Q: What does ML-DFT (r2SCAN) give for a neutral Cu-site vacancy in Y2Cu(SO4)2(WO3)2 (P-1) (Cu-rich)?
A: The E_f is 1.2 eV.

Q: What does ML-DFT (r2SCAN) give for a neutral S-site vacancy in Ag4SeS3 (P3m1) (S-rich)?
A: The E_f is 0.5 eV.

Task: estimate the ML-DFT (r2SCAN) result for a neutral O-site vacancy in NdScTa2Ti2O12 (P2/m) (O-rich).
Answer: E_f 5.7 eV

Task: estimate the ML-DFT (r2SCAN) result for a neutral O-site vacancy in Sc3Zr2O4 (C2/m) (O-rich).
Answer: E_f 6.2 eV

Q: What does ML-DFT (r2SCAN) give for a neutral N-site vacancy in SnSi2N2 (Cmc2_1) (N-rich)?
A: The E_f is 4.5 eV.

Q: What does ML-DFT (r2SCAN) give for a neutral Mg vacancy in Mg2RhGe2 (C2/m) (Mg-rich)?
A: The E_f is 1.6 eV.

Q: What does ML-DFT (r2SCAN) give for a neutral Sn vacancy in SnVO3F (P21/c) (Sn-rich)?
A: The E_f is 3.4 eV.

Q: What does ML-r²SCAN+rVV10 give for a neutral Ga vacancy in Ga2GeTe (I-42d) (Ga-rich)?
A: The E_f is 2.1 eV.